an ML model of a learned potential predicts that amorphous Sc46Ge43Y11 oxide has a mass density ρ_m of 4.01 g/cm^3. an ML model of a learned potential predicts that amorphous Sb65La35 oxide has a mass density ρ_m of 5.10 g/cm^3. an ML model of a learned potential predicts that amorphous Al35Mg31Ta23Si11 oxide has a mass density ρ_m of 4.43 g/cm^3. an ML model of a learned potential gives amorphous Al55Ti37Si8 oxide a mass density ρ_m of 3.43 g/cm^3. an ML model of a learned potential predicts that amorphous silicon yttrium oxide (Si0.75Y0.25O1.875) has a mass density ρ_m of 2.91 g/cm^3. an ML model of a learned potential predicts that amorphous Sb46Ta42Ti12 oxide has a mass density ρ_m of 5.31 g/cm^3. an ML model of a learned potential predicts that a-Si19.8La13.7Y6.9O38.2N21.5 has a mass density ρ_m of 4.68 g/cm^3. an ML model of a learned potential gives a-Se-S-Ge (37 at.% S and 17 at.% Ge, balance Se) a mass density ρ_m of 3.22 g/cm^3. an ML model of a learned potential gives amorphous silicon magnesium titanium oxide (Si0.68Mg0.23Ti0.09O1.77) a mass density ρ_m of 2.42 g/cm^3. an ML model of a learned potential gives a-Si-Al-O (cation ratio Si:Al = 84:16) a mass density ρ_m of 2.24 g/cm^3. an ML model of a learned potential predicts that amorphous Si49Sc39Y12 oxide has a mass density ρ_m of 3.20 g/cm^3. an ML model of a learned potential gives amorphous Sc49Al32As12Ta7 oxide a mass density ρ_m of 4.02 g/cm^3. an ML model of a learned potential gives amorphous As25Sb22Si7S46 a mass density ρ_m of 3.63 g/cm^3. an ML model of a learned potential predicts that amorphous Mg65Si18Ta17 oxide has a mass density ρ_m of 4.19 g/cm^3. an ML model of a learned potential predicts that amorphous aluminum silicon scandium oxide (Al0.7Si0.24Sc0.06O1.62) has a mass density ρ_m of 2.79 g/cm^3. an ML model of a learned potential gives amorphous Al44Ti44Si12 oxide a mass density ρ_m of 3.46 g/cm^3. an ML model of a learned potential gives a-Te-Se-Si-Ge (21 at.% Se, 15 at.% Si and 10 at.% Ge, balance Te) a mass density ρ_m of 4.53 g/cm^3. an ML model of a learned potential predicts that amorphous Ge45As11Se44 has a mass density ρ_m of 4.64 g/cm^3. an ML model of a learned potential predicts that amorphous Si32Sb8S60 has a mass density ρ_m of 1.95 g/cm^3. an ML model of a learned potential gives amorphous As oxynitride with 35% N a mass density ρ_m of 3.96 g/cm^3. an ML model of a learned potential gives a-S-Ge-Se-Si-Sb (21 at.% Ge, 16 at.% Se, 5 at.% Si and 4 at.% Sb, balance S) a mass density ρ_m of 2.75 g/cm^3. an ML model of a learned potential predicts that a-Se-Ge-As-Ga (27 at.% Ge, 15 at.% As and 14 at.% Ga, balance Se) has a mass density ρ_m of 4.70 g/cm^3. an ML model of a learned potential predicts that amorphous As43Sb21Te36 has a mass density ρ_m of 5.58 g/cm^3. an ML model of a learned potential predicts that a-Si-La-O (cation ratio Si:La = 91:9) has a mass density ρ_m of 2.53 g/cm^3.